Machine-learning estimates, not calculations

Compound, Case, Theory, Remark, (+/0) level relative to the valence band maximum [eV]
4H-silicon carbide, Al substituting for C complexed with Se substituting for C, estimated hybrid DFT (HSE06), shallow levels aren't counted, 2.86
silicon-I, substitutional Co dopant complexed with Li at an interstitial site, ML-predicted hybrid DFT (HSE06), shallow levels aren't counted, 0.36